According to ML-r2SCAN, amorphous Lu38Hf37Zr25 oxide (remark: a learned potential made the glass) has a total dielectric constant (electronic + ionic) of 18.7. According to ML-r2SCAN, amorphous Ga54In32Si14 oxide (remark: a learned potential made the glass) has a total dielectric constant (electronic + ionic) of 11.6. According to ML-r2SCAN, amorphous SiHfON (34.3 at.% Si, 3 at.% Hf, 38.9 at.% O and 23.8 at.% N) (remark: a learned potential made the glass) has a total dielectric constant (electronic + ionic) of 6.38. According to ML-r2SCAN, amorphous aluminum silicon niobium oxide (Si/(Al+Si+Nb) = 0.29, Nb/(Al+Si+Nb) = 0.18) (remark: a learned potential made the glass) has a total dielectric constant (electronic + ionic) of 8.1. According to ML-r2SCAN, amorphous Al94Mg6 oxide (remark: a learned potential made the glass) has a total dielectric constant (electronic + ionic) of 8.6. At the ML-r2SCAN level, amorphous tin tellurium tungsten oxide (Te/(Sn+Te+W) = 0.17, W/(Sn+Te+W) = 0.13) (remark: a learned potential made the glass) shows a total dielectric constant (electronic + ionic) of 15.2. At the ML-r2SCAN level, amorphous Zr43Ta30Ti16Pd11 oxide (remark: a learned potential made the glass) shows a total dielectric constant (electronic + ionic) of 21.9. According to ML-r2SCAN, amorphous Zr62Hf27Al6Si5 oxynitride with 66% N (remark: a learned potential made the glass) has a total dielectric constant (electronic + ionic) of 27.2. At the ML-r2SCAN level, amorphous As18Te43S27Se12 (remark: a learned potential made the glass) shows a total dielectric constant (electronic + ionic) of 19.6. At the ML-r2SCAN level, amorphous hafnium lutetium oxide (Lu/(Hf+Lu) = 0.14) (remark: a learned potential made the glass) shows a total dielectric constant (electronic + ionic) of 18.5. According to ML-r2SCAN, amorphous tin gallium indium zinc oxide (Ga/(Sn+Ga+In+Zn) = 0.28, In/(Sn+Ga+In+Zn) = 0.13, Zn/(Sn+Ga+In+Zn) = 0.07) (remark: a learned potential made the glass) has a total dielectric constant (electronic + ionic) of 14.1. At the ML-r2SCAN level, amorphous tantalum silicon titanium oxide (Si/(Ta+Si+Ti) = 0.36, Ti/(Ta+Si+Ti) = 0.25) (remark: a learned potential made the glass) shows a total dielectric constant (electronic + ionic) of 11.8.